Estimates, from a fitted model

compound | ML-estimated thermal conductivity [W/mK]
tungsten(III) chloride: 3.15
Cd8Sn3Ge: 22.6
VGeTe3: 1.47
In2SnSe4: 0.68
CsAgI2: 0.262
Al2C2O7: 5.6
Si0.85Ni0.15 (No. 166): 32.1
Y2GeTe2As2S6: 0.85
Cs2BaNb4O12: 1.32
IrBr2: 6.3
NiC4O9: 4.28
Al5Ho3O12: 9.3
Hg0.949Ba2Sr0.7Cu0.3O4.02: 1.18
CsAgTe: 0.75
AlNiSe: 16.0
barium nitride (No. 206): 1.11
HgS3Ti: 0.81
BiMgAg: 12.7
In5Yb3O12: 6.0
Be2YbSb2: 5.1
KSmSiSnO6: 2.39
ZnSc2K3InSe7: 0.91
Sc2Si1.84Ti0.16O7: 7.1
ZnSiP0.87As1.13: 10.8